Within ML-r2SCAN+U, V3Cr4FeO14 (space group Cm) (at 300 K) is found to have a phonon thermal conductivity of the isotopically pure crystal of 11.0 W m-1 K-1. Within ML-r2SCAN with HSE06 band edges, the TiGe2/4H-SiC(0001) interface (remark: this method failed a lab check) is found to have an electron barrier height of 1.15 eV. Within ML-r2SCAN meta-GGA, Ra2Ti4O9F2 (space group C2/m) is found to have a static dielectric constant of 34.7. Th5In2Ge (space group I4/mcm) was studied in ML-r2SCAN meta-GGA, where its plasma energy ħω_p equals 2.50 eV. YAs3Te6 (space group P21/m) was studied in ML-r2SCAN+rVV10, where its heat of formation equals -0.38 eV per atom. Within ML-r2SCAN+rVV10, tetragonal HgCdTe2(100) [zincblende (110)] on tetragonal WO3(001) (remark: this method failed a lab check) is found to have an interfacial work of separation of 0.28 J m⁻². Sc2Ga7Ni6Ir2 (space group Immm) was studied in ML-r2SCAN meta-GGA, where its estimated band gap equals 0.00 eV. amorphous tungsten-antimony-tellurium-selenium (21 at.% W, 22 at.% Sb, 26 at.% Te and 31 at.% Se) was studied in ML-r2SCAN meta-GGA (remark: a learned potential made the glass), where its zero-frequency dielectric constant equals 23.5. Within ML-HSE06 + SOC, the AlAsSb (25% Sb)/In0.1875Ga0.8125As0.3125P0.6875 heterojunction grown on Ge(110) (remark: this method failed a lab check) is found to have a valence band offset Ev(first layer) − Ev(second layer) of 0.23 eV. Within ML-r2SCAN meta-GGA, K2S3O6 (space group Pnma) (remark: without LO-TO splitting) is found to have a highest optical phonon frequency at Γ of 1215 1/cm. Ba3Y2Ta2O11 (space group P-1) was studied in ML-r2SCAN meta-GGA, where its hole eff. mass equals 4.0 m₀. amorphous germanium-tellurium-selenium-sulfur (18 at.% Ge, 8 at.% Te, 52 at.% Se and 22 at.% S) was studied in ML-r2SCAN+rVV10 (remark: a learned potential made the glass), where its ρ equals 3.89 g/cc. ordered WTe0.5S1.5 (space group P3m1) was studied in ML-HSE06 with spin-orbit coupling where it matters, averaged at 300 K, over all directions, where its ⟨mh*⟩ (HSE06) equals 0.66 m₀. Within ML-r2SCAN+rVV10 with HSE06 band edges, a Cd(0001)/ThO2(110) (fluorite type) stack is found to have an electron barrier height of 2.90 eV. the Hf3Rh5/Ga2AsP(110) interface was studied in ML-r2SCAN meta-GGA, where its γ_int equals 0.73 J m⁻². Within ML-r2SCAN+rVV10 with HSE06 band edges, a film of cubic TiPtGe(100) on rhombohedral RbSmO2(0001) (remark: 4f levels left out) is found to have a valence band offset Ev(film) − Ev(substrate) of -0.15 eV. amorphous Ta33Ti31Nb20P16 oxide was studied in ML-r2SCAN+rVV10 (remark: a learned potential made the glass), where its ρ equals 5.01 g/cc. Within ML-r2SCAN meta-GGA, ZnCd2O3 (space group C2/m) is found to have a hole eff. mass of 1.17 m₀. Within ML-r2SCAN+rVV10 with HSE06 band edges, Fd-3m LaPt2(111) on F-43m BAs(111)B (remark: this method failed a lab check) is found to have an electron barrier height of 1.33 eV. Within ML-r2SCAN+U, the orthorhombic HoFeO3(100) surface (from the bulk band edges) (remark: 4f levels left out) is found to have an ionization potential (IP) of 6.28 eV. La_i in LaCuO3 (space group Pbcm) was studied in ML-HSE06 hybrid DFT (remark: further charges may be stable), where its (+1/0) thermodynamic transition level above the valence band edge equals 1.87 eV. 1L-MoSi2N4 in contact with NiSi2(111) was studied in ML-r2SCAN+rVV10 with HSE06 band edges (remark: this method failed a lab check), where its electron barrier height equals 0.83 eV. Within ML-DFT (PBEsol), Er6Sc6Pt2S9 (space group P42nm) is found to have a heat of formation of -1.83 eV per atom. Within ML-r2SCAN meta-GGA, Rb2Ag4S3 (space group C2/m) is found to have an electron effective mass of 0.259 m₀. CuP2O2F4 (space group P1) was studied in ML-r2SCAN+rVV10, where its bulk modulus B equals 15.4 GPa. Within ML-r2SCAN meta-GGA, a solid solution of rhenium in copper at a temperature of 450 K is found to have a segregation free energy at grain boundaries (ΔF_seg) of -0.27 eV. Within an ML model of the study of adsorption in HSE06 (starting from r2SCAN's structures), the (100) surface of YFe4Si2 (space group P42/mnm) is found to have an adsorption energy E_ads of CO calculated with the HSE06 hybrid functional of -1.98 eV. Interstitial P in MoSi2P4 (space group R3m) (in the growth that favours it most) was studied in ML-r2SCAN with HSE06 band edges (remark: further charges may be stable), where its defect formation enthalpy with the Fermi energy at midgap equals 2.88 eV. the Zr6Fe2N(011) surface (space group P21/c) was studied in ML-r2SCAN meta-GGA, where its surface formation energy equals 1.86 J m⁻². Within ML-r2SCAN meta-GGA, Tm6NpO12 (space group R-3) is found to have a hole eff. mass of 18.3 m₀. A single K ↔ Si site swap in K2Mg3SiAs4 (space group C222) (charge: 0) was studied in ML-r2SCAN meta-GGA, where its formation energy of a close antisite pair equals 3.30 eV. amorphous strontium-lanthanum-tellurium (61 at.% Sr, 22 at.% La and 17 at.% Te) was studied in ML-r2SCAN meta-GGA (remark: a learned potential made the glass), where its ρ equals 3.91 g/cc.